Estimated by a model fitted to DFT

Formula  Symmetry  System  Method  Remark  Result
monoclinic gallia  -  Cl(O)–Sr(Ga)  ML-predicted DFT-HSE06  shallow levels aren't counted  (+1/0) CTL above the VBM 0.6 eV
4H-carborundum  -  Mg(Si)–F(i)  ML-estimated DFT-HSE06  shallow levels aren't counted  (+1/0) CTL above the VBM 0.52 eV
bixbyite indium sesquioxide  Ia-3  Ag(In)–V(O)  surrogate DFT-HSE06  shallow levels aren't counted  (+1/0) CTL above the VBM 0.77 eV
alpha-quartz SiO2  P3221  Re on Si's site next to Zr on Si's site  ML-estimated DFT-HSE06  shallow levels aren't counted  (+2/+1) CTL above the VBM 1.75 eV